an AgTaO3/KTaO3 heterostructure, (001) orientation, at the in-plane lattice constant of Sr0.5Pb0.5TiO3 was studied in an ML model of a dielectric-dependent hybrid + SOC (remark: this method failed a lab check), where its valence band offset E_v(AgTaO3) − E_v(KTaO3) equals 0.74 eV.